AlSb0.1875P0.8125/Al0.875Ga0.125As0.8125Sb0.1875 heterojunction, (001) orientation, at the in-plane lattice constant of AlSb | ML-HSE06 + spin-orbit coupling (remark: this method failed a lab check) | electron barrier from the first layer into the second layer 0.35 eV
Ga0.4375In0.5625As/GaSb0.5As0.5 heterojunction, (001) orientation, at the in-plane lattice constant of InP | ML-HSE06 + spin-orbit coupling (remark: this method failed a lab check) | electron barrier from the first layer into the second layer 0.49 eV
Ga0.75In0.25As/Ga0.375Al0.625As heterojunction, (001) orientation, at the in-plane lattice constant of Si0.75Ge0.25 | ML-HSE06 + spin-orbit coupling (remark: this method failed a lab check) | electron barrier from the first layer into the second layer 0.33 eV
GaSb0.875As0.125/GaAs heterojunction, (001) orientation, at the in-plane lattice constant of Al0.6875Ga0.3125P | ML-HSE06 + spin-orbit coupling (remark: this method failed a lab check) | electron barrier from the first layer into the second layer 0.21 eV
Ga0.75Al0.25N/In0.125Al0.1875Ga0.6875N heterojunction, (10−10) orientation, at the in-plane lattice constant of GaN | ML-HSE06 + spin-orbit coupling (remark: this method failed a lab check) | electron barrier from the first layer into the second layer -0.38 eV
Al0.1875Ga0.8125As0.0625Sb0.9375/Al0.4375In0.5625As heterojunction, (001) orientation, at the in-plane lattice constant of In0.375Al0.625As | ML-HSE06 + spin-orbit coupling (remark: this method failed a lab check) | electron barrier from the first layer into the second layer -0.44 eV
In0.6875Al0.25Ga0.0625As0.5625P0.4375/GaP heterojunction, (110) orientation, at the in-plane lattice constant of GaAs | ML-HSE06 + spin-orbit coupling (remark: this method failed a lab check) | electron barrier from the first layer into the second layer 0.18 eV
ZnSe0.875S0.125/Al0.1875In0.8125As heterojunction, (001) orientation, at the in-plane lattice constant of InP | ML-HSE06 + spin-orbit coupling (remark: this method failed a lab check) | electron barrier from the first layer into the second layer -0.47 eV
Ga0.9375In0.0625N/In0.1875Al0.5Ga0.3125N heterojunction, (0001) orientation, at the in-plane lattice constant of GaN | ML-HSE06 + spin-orbit coupling (remark: this method failed a lab check) | electron barrier from the first layer into the second layer 0.19 eV
Ga0.8125In0.1875Sb/Mg0.25Zn0.75Se heterojunction, (001) orientation, at the in-plane lattice constant of InP | ML-HSE06 + spin-orbit coupling (remark: this method failed a lab check) | electron barrier from the first layer into the second layer -0.10 eV
AlSb0.5As0.5/In0.25Al0.75As0.5625Sb0.4375 heterojunction, (001) orientation, at the in-plane lattice constant of InP | ML-HSE06 + spin-orbit coupling (remark: this method failed a lab check) | electron barrier from the first layer into the second layer 0.10 eV
Si0.0625Ge0.9375/Si0.46875Ge0.53125 on InAs0.3125P0.6875(110) | ML-HSE06 + spin-orbit coupling (remark: this method failed a lab check) | electron barrier from the first layer into the second layer 0.07 eV
Ga0.875Al0.125As/GaSb0.25As0.75 heterojunction, (001) orientation, at the in-plane lattice constant of AlAs0.9375Sb0.0625 | ML-HSE06 + spin-orbit coupling (remark: this method failed a lab check) | electron barrier from the first layer into the second layer -0.04 eV
Si0.53125Ge0.46875/Si0.03125Ge0.96875 on Si0.53125Ge0.46875(001) | ML-HSE06 + spin-orbit coupling (remark: this method failed a lab check) | electron barrier from the first layer into the second layer 0.25 eV
Al0.625In0.375Sb/MgTe0.25Se0.75 heterojunction, (001) orientation, at the in-plane lattice constant of In0.375Al0.625Sb | ML-HSE06 + spin-orbit coupling (remark: this method failed a lab check) | electron barrier from the first layer into the second layer -0.14 eV
Cd0.6875Zn0.3125S/Ge0.25Si0.75 heterojunction, (110) orientation, at the in-plane lattice constant of AlAs0.75P0.25 | ML-HSE06 + spin-orbit coupling (remark: this method failed a lab check) | electron barrier from the first layer into the second layer 0.23 eV